SnMgSr3N4 (space group No. 52) by ML-r2SCAN => electron effective mass along [001] 0.3 m₀
GaSr2LiO4 (space group No. 11) by ML-r²SCAN+rVV10 => electron effective mass along [001] 0.4 m₀
Ga2Zn3S6 (space group No. 146) by ML-r2SCAN => electron effective mass along [001] 0.25 m₀
MgPr2BaO5 (space group No. 71) by ML-r²SCAN+U => electron effective mass along [001] 0.7 m₀
ZnBaSSe (space group No. 186) by ML-r2SCAN => electron effective mass along [001] 0.3 m₀
SrMg2F6 (space group I4/mmm) by ML-r2SCAN => electron effective mass along [001] 0.6 m₀
Mg3Rb2GeAs4 (space group No. 21) by ML-r²SCAN+rVV10 => electron effective mass along [001] 0.4 m₀
SnCrRbS4 (space group No. 6) by ML-r²SCAN+rVV10 => electron effective mass along [001] 1.6 m₀